Predictions of a model fitted to DFT for possibly hypothetical materials (not simulated directly):

| crystal | space group | case | functional | E_form [eV] |
|---|---|---|---|---|
| Be5In2Sb8 | I-4m2 | neutral Sb vacancy, Sb-rich | ML-r2SCAN+rVV10 | 1.68 |